Output of a DFT surrogate for real and hypothetical materials:

amorphous Sb24Ge33Te32Se11 was studied in ML-r2SCAN+rVV10 (remark: a learned potential made the glass), where its per-atom formation energy equals 0.04 eV per atom.

Within ML-r2SCAN+rVV10, a-Zn0.63W0.29Hf0.08O1.66 (remark: a learned potential made the glass) is found to have a per-atom formation energy of -2.07 eV per atom.

Within ML-r2SCAN+rVV10, a-Al0.66Ge0.13La0.12Ta0.09O1.66 (remark: a learned potential made the glass) is found to have a per-atom formation energy of -3.07 eV per atom.

Within ML-DFT (r2SCAN), Fe0.5B0.38Cu0.12 amorphous alloy (remark: a learned potential made the glass) is found to have a per-atom formation energy of 0.02 eV per atom.